Crystal; Theory; ΔEv (SrAgP relative to AlInAs2) [eV]
hexagonal SrAgP(10-10)/tetragonal AlInAs2(112) [zincblende (110)] heterostructure; ML-r2SCAN+rVV10 with HSE06 band edges; 0.91